# A fitted model's guesses for possibly hypothetical materials (not calculations)

SrCa2Mg3H12 [P-1]; ML-r2SCAN; static dielectric constant: 12.4